Sc3Ru2Au2 [I4/mmm, #139] / ML-r²SCAN / formation energy -0.73 eV/atom